Formula & Space group & Functional & Interband ε2 (5 eV) \\
\hline
Sr6In3Pd5Rh10 & #55 & ML-DFT (r2SCAN) & 4.97 \\